# ML estimates (not first-principles results)

Formula  Symmetry  Functional  Universal elastic anisotropy index
Al9Ni2Y  I41/amd  ML-r²SCAN  0.22
MnSeO4  Pnma  ML-r2SCAN+U  0.4
IrSb3Y4  Pmm2  ML-r²SCAN  0.9
Li6Mn3ScSe12Y2  P4/mmm  ML-r²SCAN  0.5